Predictions of a model fitted to DFT for possibly hypothetical materials (not calculations):

BeS(110) [F$\bar{4}$3m]/Bi$_{2}$Ti$_{4}$O$_{11}$(201) [C2/c]; ML-r2SCAN+rVV10 (remark: this method failed a lab check); ideal work of separation (W$_{sep}$): 0.81 J/m²
Sb$_{2}$TeSe$_{2}$(0001) [R3m]/HfZrO$_{4}$(001) [P$\bar{1}$] [baddeleyite (001)]; ML-r2SCAN+rVV10 (remark: this method failed a lab check); ideal work of separation (W$_{sep}$): 0.38 J/m²
Ba$_{2}$ZrO$_{4}$(001) [I4/mmm]/As(0001) [R$\bar{3}$m]; ML-r2SCAN+rVV10 (remark: this method failed a lab check); ideal work of separation (W$_{sep}$): 0.36 J/m²
SrPd$_{2}$(110) [Fd$\bar{3}$m]/SrTiO$_{3}$(110) [Pm$\bar{3}$m], lattice match 3; ML-r2SCAN+rVV10 (remark: this method failed a lab check); ideal work of separation (W$_{sep}$): 1.52 J/m²
Fm-3m VN(100) on P213 FeSi(100); ML-r2SCAN+rVV10 (remark: this method failed a lab check); ideal work of separation (W$_{sep}$): 2.83 J/m²
ErAs(100) [Fm$\bar{3}$m]/Nb$_{3}$Ge(100) [Pm$\bar{3}$n]; ML-r2SCAN+rVV10 (remark: this method failed a lab check); ideal work of separation (W$_{sep}$): 2.04 J/m²
Hf$_{3}$Al$_{3}$C$_{5}$(0001) [P6$_{3}$/mmc]/ZrN(100) [Fm$\bar{3}$m]; ML-r2SCAN+rVV10 (remark: this method failed a lab check); ideal work of separation (W$_{sep}$): 2.14 J/m²
Ba$_{3}$MgNb$_{2}$O$_{9}$(10$\bar{1}$2) [P$\bar{3}$m1]/Mo$_{5}$Si$_{3}$(100) [I4/mcm]; ML-r2SCAN+rVV10 (remark: this method failed a lab check); ideal work of separation (W$_{sep}$): 1.86 J/m²
YPd$_{3}$(100) [Pm$\bar{3}$m]/CoPt(001) [P4/mmm]; ML-r2SCAN+rVV10 (remark: this method failed a lab check); ideal work of separation (W$_{sep}$): 4.28 J/m²
ScAl$_{3}$(111) [Pm$\bar{3}$m]/Fe$_{3}$Al(110) [Fm$\bar{3}$m]; ML-r2SCAN+rVV10 (remark: this method failed a lab check); ideal work of separation (W$_{sep}$): 3.74 J/m²
InSb(111)A [F$\bar{4}$3m]/NbRh$_{3}$(111) [Pm$\bar{3}$m], lattice match 2; ML-r2SCAN+rVV10 (remark: this method failed a lab check); ideal work of separation (W$_{sep}$): 2.55 J/m²
Pt(100) [Fm$\bar{3}$m]/HfZrO$_{4}$(001) [P$\bar{1}$] [baddeleyite (001)]; ML-r2SCAN+rVV10 (remark: this method failed a lab check); ideal work of separation (W$_{sep}$): 1.68 J/m²
Ag(110) [Fm$\bar{3}$m]/LaCuO$_{2}$(01$\bar{1}$2) [R$\bar{3}$m]; ML-r2SCAN+rVV10 (remark: this method failed a lab check); ideal work of separation (W$_{sep}$): 0.93 J/m²
F-43m ZnTe(110) on P-3m1 La2O3(0001); ML-r2SCAN+rVV10 (remark: this method failed a lab check); ideal work of separation (W$_{sep}$): 0.53 J/m²
Bi$_{2}$Ru$_{2}$O$_{7}$(111) [Fd$\bar{3}$m]/Al(111) [Fm$\bar{3}$m]; ML-r2SCAN+rVV10 (remark: this method failed a lab check); ideal work of separation (W$_{sep}$): 3.04 J/m²
Co$_{2}$FeAl(100) [Fm$\bar{3}$m]/TiNiSn(110) [F$\bar{4}$3m]; ML-r2SCAN+rVV10 (remark: this method failed a lab check); ideal work of separation (W$_{sep}$): 3.97 J/m²